Si18H24FeN14O6 (R-3) | ML-HSE06 | predicted band gap in the presence of spin-orbit coupling 4.0 eV
Sc4Ti2Zn6Ru14Se7 (P-6) | ML-r2SCAN | σ_abs/V for a small spherical nanoparticle in water at λ = 700–1350 nm 3.5 μm²/μm³
MgCuAs2 (Fmmm) | ML-r2SCAN | interband ε_2 at 0.5 eV 51
MoNi2Cu (Pmmn) | ML-r2SCAN | elastic stiffness constant C12 143 GPa
MgAl7Sb8 (F-43m) | ML-r2SCAN | R(650 nm) 30 %
Bi2NbPt3 (P4/mmm) | ML-r2SCAN | hyperbolic spectral bandwidth Δ(ħω) 0.00 eV
BiMg2CoO6 (R3) | ML-r2SCAN | electronic contribution to the polarizability 15 Å³ per formula unit
Mg4S2N (I4/mmm) | ML-r2SCAN | σ_abs/V for a small spherical nanoparticle in water at λ = 400–700 nm 6.3 μm²/μm³
Nb2Ga20Co3Ni25 (R3m) | ML-r2SCAN (remark: probably metallic, and in good metals electrons carry most of the heat) | minimum lattice contribution to the thermal conductivity 1.1 W/m·K
Bi2Se2S (Pnma), F dopant on a Se site (F_Se) | ML-HSE06 (remark: further charges may be stable) | charge-state transition level (+1/0) under the CBM 0.0 eV
CaNiAu (P6_3/mmc) | ML-r2SCAN | energy by which FM order is favored over the best competing order -3 meV per magnetic atom
Zr4ZnAsIr2 (P-6m2) | ML-r2SCAN | Fermi-level density of states g(E_F) in the presence of SOC 0.7 per eV per atom